Estimates, from a fitted model

ML-estimated formation energy [eV per atom]:
MgNi₂O₄ -1.7
Li3NaSe2 -1.4
Co₃S₂ -0.41
NdNiBi₄ -0.42
Co₇.₃₃Mo₅.₆₇ -0.04
Ge(AlH₄)₂ 0.02
Sn₃O₃N₂ -1.1